glassy Bi-Ta-Hf-O (cation ratio Bi:Ta:Hf = 53:38:9); ML-r²SCAN with HSE06's shift (remark: a learned potential made the glass; this method failed a lab check); predicted Tauc band gap 3.86 eV
Ag2CdSiTeSe3 (P31m, no. 157); ML-r²SCAN+rVV10; predicted energy band gap 0.34 eV
Ti6TeSe11 (P31m, no. 157), Te and Ti on each other's sites, charge: 0; ML-DFT (r2SCAN); formation energy of a pair of neighbouring anti-site defects 3.28 eV
Ba in Ti at 550 K; ML-DFT (r2SCAN); segregation free energy at grain boundaries (ΔF_seg) -0.62 eV